# Values estimated by a neural network for known or invented materials (not first-principles results)

[ML-r²SCAN+rVV10] amorphous Zr50Nb50 oxide (remark: a learned potential made the glass): Young's modulus = 103 GPa
[ML-r²SCAN+rVV10] C12H13CdI2N5 (P-1): energy of formation = -0.07 eV/atom
[ML-r²SCAN+rVV10 with HSE06 band edges] La(111) bonded to Sr-terminated SrHfO3(010): electron barrier = 1.15 eV
[ML-r²SCAN+rVV10] Th2Pd2Zn (P4/mbm): shear modulus = 30.7 GPa
[ML-DFT-r2SCAN] PdMn31S32 (Immm), (123) surface: surface energy = 0.57 J/m2
[ML-DFT-r2SCAN] Mg6Si3Y2 (P-62m): estimated band gap = 0.00 eV
[ML-DFT-r2SCAN] amorphous silicon lanthanum titanium oxynitride (Si0.68La0.2Ti0.12O1.114N0.524) (remark: a learned potential made the glass): formation energy = -2.46 eV/atom
[ML-DFT-r2SCAN] Ge2O6Ta (C2/c), (110) surface: surface energy = 0.56 J/m2
[ML-DFT-r2SCAN] Sr4Ni6Sn3GeAs4Ir2 (P4/nmm): shear modulus = 39.7 GPa
[ML-r²SCAN with HSE06's shift] a-Te0.43Se0.33P0.17In0.07 (remark: a learned potential made the glass; this method failed a lab check): estimated Tauc gap = 0.82 eV
[ML-DFT-r2SCAN] BaNaPd (Pnma), (102) surface: work function = 2.29 eV
[ML-DFT-r2SCAN] PtAl2/InGaAs2(001) interface: interface energy = 0.90 J/m²
[ML-DFT-r2SCAN] ordered Ba0.75Ca0.25Zn2 (R3m): estimated band gap = 0.00 eV
[ML-r²SCAN+rVV10 with HSE06 band edges] Cr(110) bonded to MgTiO3(0001): electron barrier = 0.70 eV
[ML-r²SCAN+rVV10] C9H12INO3 (P21): hole mass = 7.3 m_e
[an ML model of a dielectric-dependent hybrid+SOC] Bi0.5Y0.5ScO3/KSb0.75Ta0.25O3 heterojunction, (001) orientation, at the in-plane lattice constant of K0.5Ag0.5TaO3 (remark: this method failed a lab check): hole barrier from the first layer into the second = 1.52 eV
[ML-r²SCAN+rVV10 with HSE06 band edges] La(001) bonded to tetragonal zirconia-type ZrO2(101): electron barrier = 0.87 eV
[ML-HSE06+SOC] GaAs0.8125P0.1875/In0.5Ga0.5As0.3125P0.6875 on GaAs(001) (remark: this method failed a lab check): electron barrier from the first layer into the second = -0.10 eV
[an ML model of a dielectric-dependent hybrid+SOC] Pb0.5Sr0.5ZrO3/Ca0.5Ba0.5TiO3 heterojunction, (001) orientation, at the in-plane lattice constant of PrScO3 (remark: this method failed a lab check): hole barrier from the first layer into the second = 0.67 eV
[ML-r²SCAN+rVV10 with HSE06 band edges] Bi2Te2Se(0001) [R-3m] covered by RbLuS2(10-11) [R-3m]: valence offset (film less substrate) = -0.19 eV
[ML-DFT-HSE06] MnCdO2 (Pna21), (100) surface, from the bulk band edges: ionization energy = 5.63 eV
[ML-DFT-r2SCAN] amorphous Si96Zr4 oxynitride with 39% N (remark: a learned potential made the glass): static dielectric constant = 6.02
[ML-DFT-r2SCAN] Co4CuY2 (Cmcm), neutral V_{Cu}, Cu-rich regime: defect formation energy = 1.15 eV
[ML-r²SCAN+rVV10 with HSE06 band edges] Ga2O3(100) [C2/m] covered by Gd3GaO6(110) [Cmc21] (remark: 4f levels left out): valence offset (film less substrate) = 0.81 eV